Machine-learning estimates for real and hypothetical materials (not calculations).

ML-DFT (r2SCAN) run on Ba2AlOsO6 (Fm-3m, #225) finished: heat of formation with spin-orbit effects included = -2.60 eV/atom
ML-DFT (r2SCAN) run on ErAl7Co5Cu6Au12 (Immm) (remark: 4f moments left out) finished: μ0M = 0.015 T